Learned estimates of DFT results for materials that may not exist.

ML-r2SCAN+rVV10 run on BaMgSnO3 in P21/m finished: C44 = 29.3 GPa
ML-r2SCAN meta-GGA run on Sc3Au2Mg4 in C2/m finished: C44 = 38.2 GPa
ML-r2SCAN+rVV10 run on Y3PSb2 in C2/m finished: C44 = 61.5 GPa
ML-r2SCAN+rVV10 run on CuSnGeBF11 in P-1 finished: C44 = 14.5 GPa
ML-r2SCAN meta-GGA run on Sr3GdRhO6 in R-3c finished: C44 = 61.3 GPa
ML-r2SCAN+U run on CaMn(BO3)2 in R-3 finished: C44 = 57.1 GPa
ML-r2SCAN meta-GGA run on Zr3Ni2Be3 in P-62m finished: C44 = 57.6 GPa
ML-r2SCAN meta-GGA run on MnNi6Ir2 in Fm-3m finished: C44 = 145.2 GPa
ML-r2SCAN meta-GGA run on La2YCu3As4Pd8 in P4mm finished: C44 = 47.6 GPa
ML-r2SCAN meta-GGA run on La8Ti4Zn9Si16Pd3 in P-6m2 finished: C44 = 59.7 GPa
ML-r2SCAN meta-GGA run on Ca3ScIn12 in P4/mmm finished: C44 = 26.2 GPa
ML-r2SCAN meta-GGA run on CaCuZn4 in P-6m2 finished: C44 = 41.3 GPa
ML-r2SCAN meta-GGA run on Cu3Zr in Pm-3m finished: C44 = 53.4 GPa
ML-r2SCAN meta-GGA run on Mg4Ag5Ga2 in P-62m finished: C44 = 32.5 GPa
ML-r2SCAN meta-GGA run on PrAuGa in P-62m finished: C44 = 49.8 GPa
ML-r2SCAN meta-GGA run on Ni5GaSi in P4/mmm finished: C44 = 111.6 GPa
ML-r2SCAN meta-GGA run on PrTi13 in Cc finished: C44 = 37.6 GPa
ML-r2SCAN+rVV10 run on In2(BaF4)F in Cm finished: C44 = 22.0 GPa
ML-r2SCAN meta-GGA run on SrYPt4Ge4 in P4mm finished: C44 = 38.9 GPa
ML-r2SCAN+U run on Cs3Sr2CaFe9O18 in Pmn21 finished: C44 = 25.5 GPa
ML-r2SCAN meta-GGA run on Sc5Sr3Se in P63/mcm finished: C44 = 21.4 GPa
ML-r2SCAN meta-GGA run on ordered Ta0.5Nb0.5Mo in P4/mmm finished: C44 = 60.7 GPa
ML-r2SCAN+rVV10 run on thallium tetrafluoroaluminate in P4/mbm finished: C44 = 30.6 GPa
ML-r2SCAN+U and HSE06 run on CaAlMo3O8 in P-1 finished: C44 = 59.9 GPa